Surrogate-model predictions

film of B2 HoHg(100) on cubic YZn(100) | surrogate r2SCAN+rVV10 | ideal work of separation (W_sep): 3.05 J/m^2
film of cubic SrPd2(110) on face-centered cubic Al(100) | surrogate r2SCAN+rVV10 | ideal work of separation (W_sep): 2.93 J/m^2
film of cubic LiZn(111) on D0a Cu3Al(100) | surrogate r2SCAN+rVV10 | ideal work of separation (W_sep): 1.92 J/m^2
film of orthorhombic Pd3S(001) on cubic LuS(100) | surrogate r2SCAN+rVV10 | ideal work of separation (W_sep): 2.51 J/m^2
Pm-3m ZrRu(111) on Fd-3m ZrW2(111) | surrogate r2SCAN+rVV10 | ideal work of separation (W_sep): 5.07 J/m^2
film of trigonal NiTe2(0001) on hexagonal ZrNi3(0001) | surrogate r2SCAN+rVV10 | ideal work of separation (W_sep): 2.16 J/m^2
Pb(001)/Ta3N5(110) interface | surrogate r2SCAN+rVV10 (remark: this method failed its lab check) | separation work: 0.65 J/m^2
film of body-centered cubic W(100) on B3 AlSb(100) | surrogate r2SCAN+rVV10 (remark: this method failed a lab check: work of separation) | ideal work of separation (W_sep): 3.4 J/m^2